Surrogate-model predictions

Formula & Symmetry & System & Functional & Remark & Result \\
\hline
cubic diamond (carbon) & - & N$_\text{C}$-Cu$_\text{i}$ & ML-estimated DFT-HSE06 & - & binding energy of the complex for N$_\text{C}$[-1] + Cu$_\text{i}$[0] ⇌ (N$_\text{C}$-Cu$_\text{i}$)[-1] (isolated defects minus complex) 2.59 eV \\
4H-silicon carbide & - & Sb$_\text{Si}$-F$_\text{i}$ & ML-predicted DFT-HSE06 & - & binding energy of the complex for p-type limit, E$_F$ = E$_v$ (isolated defects minus complex) -0.45 eV \\
boron nitride & F$\bar{4}$3m & F$_\text{N}$-Sn$_\text{B}$ & ML-predicted DFT-HSE06 & shallow levels aren't counted & (-2/-3) charge transition level below the CBM 0.05 eV \\
sapphire (alumina) & - & Fe$_\text{Al}$-Si$_\text{Al}$ & ML-predicted DFT-HSE06 & shallow levels aren't counted & (+2/+1) charge transition level above the VBM 0.69 eV \\
zinc-blende ZnS & - & Sc$_\text{Zn}$-Fe$_\text{i}$ & surrogate DFT-HSE06 & - & binding energy of the complex for Sc$_\text{Zn}$[+1] + Fe$_\text{i}$[0] ⇌ (Sc$_\text{Zn}$-Fe$_\text{i}$)[+1] (isolated defects minus complex) 0.29 eV \\
hafnium oxide & Pca2$_1$ & Lu$_\text{Hf}$-Va$_\text{Hf}$ & ML-estimated DFT-HSE06 & shallow levels aren't counted & (-3/-5) charge transition level above the VBM 2.18 eV \\
low quartz (silica) & - & Zn$_\text{Si}$-Zr$_\text{Si}$ & ML-estimated DFT-HSE06 & shallow levels aren't counted & (+1/0) charge transition level above the VBM 0.12 eV \\
gallium arsenide & - & interstitial bismuth diffusion, singly positive & ML-DFT-r2SCAN & - & migration barrier 1.1 eV \\
HfSiO4 & I41/amd & Fe on Si's site next to interstitial H & estimated DFT-HSE06 & - & binding energy of the complex for Fe$_\text{Si}$[+1] + H$_\text{i}$[+1] ⇌ (Fe$_\text{Si}$-H$_\text{i}$)[+2] (isolated defects minus complex) -0.24 eV \\
gallium phosphide & - & Ca$_\text{Ga}$-O$_\text{P}$ & ML-DFT-HSE06 & - & binding energy of the complex for E$_F$ = E$_v$ + E$_g$/2 (isolated defects minus complex) 1.64 eV \\
silicon & - & Va$_\text{Si}$-Fe$_\text{i}$ & ML-predicted DFT-HSE06 & shallow levels aren't counted & (-1/-2) charge transition level above the VBM 1.1 eV \\
zinc-blende Si$_{0.5}$Ge$_{0.5}$ & - & Ga$_\text{Si}$-Cu$_\text{i}$, chemically ordered alloy & ML-DFT-HSE06 & - & binding energy of the complex for Ga$_\text{Si}$[-1] + Cu$_\text{i}$[+1] ⇌ (Ga$_\text{Si}$-Cu$_\text{i}$)[0] (isolated defects minus complex) 0.48 eV \\
InGaZnO4 & P2/m & P on O's site next to interstitial F, an ordered alloy & ML-predicted DFT-HSE06 & - & binding energy of the complex for neutral defects (isolated defects minus complex) 2.37 eV \\
romarchite (tin monoxide) & - & N$_\text{O}$-Cl$_\text{i}$ & ML-DFT-HSE06 & - & binding energy of the complex for N$_\text{O}$[-1] + Cl$_\text{i}$[+1] ⇌ (N$_\text{O}$-Cl$_\text{i}$)[0] (isolated defects minus complex) 0.77 eV \\
zircon-type ZrSiO$_4$ & - & Na$_\text{Si}$-Y$_\text{Zr}$ & ML-estimated DFT-HSE06 & shallow levels aren't counted & (+2/+1) charge transition level above the VBM 0.09 eV \\
hexagonal La2O3 & P-3m1 & Ge on La's site next to In on La's site & ML-estimated DFT-HSE06 & shallow levels aren't counted & (-1/-3) charge transition level above the VBM 4.47 eV \\
BeO & P63mc & S migration by the interstitial mechanism, wurtzite, charge +2 & ML-estimated DFT-HSE06 & - & migration barrier 1.85 eV \\
zinc oxide & - & Sn$_\text{Zn}$-Y$_\text{Zn}$ & ML-predicted DFT-HSE06 & - & binding energy of the complex for Sn$_\text{Zn}$[+2] + Y$_\text{Zn}$[+1] ⇌ (Sn$_\text{Zn}$-Y$_\text{Zn}$)[+3] (isolated defects minus complex) -0.84 eV \\
titanium dioxide & I4$_1$/amd & migration of the F$_\text{O}$–Va$_\text{O}$ pair, anatase, singly positive & ML-estimated DFT-r2SCAN & - & migration barrier 2.23 eV \\
indium oxide & Ia$\bar{3}$ & migration of the Fe$_\text{In}$–Va$_\text{In}$ pair, bixbyite, doubly positive & estimated DFT-r2SCAN & - & migration barrier 2.88 eV \\
tetragonal SrTiO3 & I4/mcm & Hf on Sr's site next to Na on Ti's site & estimated DFT-HSE06 & - & binding energy of the complex for Hf$_\text{Sr}$[+2] + Na$_\text{Ti}$[-1] ⇌ (Hf$_\text{Sr}$-Na$_\text{Ti}$)[+1] (isolated defects minus complex) 0.41 eV \\
rhombohedral perovskite lanthanum aluminate & - & Fe$_\text{Al}$-Y$_\text{Al}$ & surrogate DFT-HSE06 & shallow levels aren't counted & acceptor ionization energy (0/-1) 3.49 eV \\
MoS2 & P63/mmc & Nb migration by the interstitial mechanism, bulk 2H, charge +2 & ML-predicted DFT-r2SCAN & - & migration barrier 1.56 eV \\
monoclinic zirconia & - & La$_\text{Zr}$-O$_\text{i}$ & ML-predicted DFT-HSE06 & - & binding energy of the complex for La$_\text{Zr}$[-1] + O$_\text{i}$[+2] ⇌ (La$_\text{Zr}$-O$_\text{i}$)[+1] (isolated defects minus complex) 1.12 eV \\